Machine-learning estimates, not calculations

Calculations on the complex formed by a K interstitial and a Ti atom occupying a Ga lattice site in alpha-GaN with surrogate hybrid DFT (HSE06) yield a binding energy (positive if they attract) (between neutral defects) of 0.21 eV. With surrogate hybrid DFT (HSE06), we obtain for Co hopping between interstitial positions in SiC (space group F-43m, cubic) (3C, 1+ charge state) a migration barrier of 2.8 eV. With ML-predicted hybrid DFT (HSE06), we obtain for B on Hf's site next to Ta on Hf's site in monoclinic HfO2 (space group P21/c) a binding energy (positive if they attract) (between neutral defects) of 4.09 eV. Calculations on As on Ge's site next to a vacancy of Ge in zinc-blende SiGe (space group F-43m) (an ordered alloy) with ML-hybrid DFT (HSE06) yield a binding energy (positive if they attract) (between neutral defects) of 1.12 eV. Calculations on the complex formed by a Zn atom occupying a Ga lattice site and a La atom occupying a Ga lattice site in β-Ga2O3 with ML-hybrid DFT (HSE06) yield a binding energy (positive if they attract) (La_Ga(0) + Zn_Ga(+1) → La_Ga–Zn_Ga(+1)) of 0.35 eV. Calculations on the complex formed by a substitutional C atom and a substitutional Ag atom in c-Si with surrogate hybrid DFT (HSE06) yield a binding energy (positive if they attract) (Ag_Si(-1) + C_Si(0) → Ag_Si–C_Si(-1)) of 0.91 eV. Calculations on W hopping between interstitial positions in ZrO2 (space group P42/nmc, tetragonal) (tetragonal, 2+ charge state) with ML-predicted hybrid DFT (HSE06) yield a migration barrier of 2.3 eV. Calculations on the complex formed by a Mn interstitial and a F atom occupying an O lattice site in zircon-type HfSiO4 with surrogate hybrid DFT (HSE06) (remark: shallow levels aren't counted) yield a transition level above valence band (0/-1) of 5.55 eV. With surrogate hybrid DFT (HSE06), we obtain for the complex formed by a F atom occupying an O lattice site and a Cu atom occupying a Si lattice site in α-quartz SiO2 a binding energy (positive if they attract) (Cu_Si(-3) + F_O(+1) → Cu_Si–F_O(-2)) of 4.89 eV. With ML-hybrid DFT (HSE06), we obtain for B on Al's site next to Hf on Al's site in α-Al2O3 (space group R-3c) a binding energy (positive if they attract) (B_Al(0) + Hf_Al(+1) → B_Al–Hf_Al(+1)) of 0.51 eV. With ML-predicted hybrid DFT (HSE06), we obtain for the complex formed by a Na interstitial and a Ge atom occupying an Al lattice site in wurtzite AlN (space group P63mc, hexagonal) a binding energy (positive if they attract) (Fermi level at the valence band's top) of -0.54 eV. With ML-predicted DFT (r2SCAN), we obtain for migration of the K_In–V_In pair in In2O3 (space group Ia-3, cubic) (bixbyite, 5- charge state) a migration barrier of 2.23 eV. Calculations on the complex formed by an In atom occupying a Zn lattice site and a Ga atom occupying a Zn lattice site in zinc-blende ZnSe (space group F-43m, cubic) with estimated hybrid DFT (HSE06) yield a binding energy (positive if they attract) (Fermi level at the valence band's top) of -0.24 eV. With ML-estimated hybrid DFT (HSE06), we obtain for interstitial Cl next to interstitial Li in wurtzite ZnO (space group P63mc) a binding energy (positive if they attract) (Cl_i(+1) + Li_i(+1) → Cl_i–Li_i(+2)) of -0.23 eV. Calculations on W hopping between interstitial positions in GaP (space group F-43m, cubic) (zinc-blende, neutral charge state) with estimated DFT (r2SCAN) yield a migration barrier of 1.35 eV. With surrogate DFT (r2SCAN), we obtain for migration of the N_As–V_As pair in AlAs (space group F-43m, cubic) (zinc-blende, 3+ charge state) a migration barrier of 2.24 eV.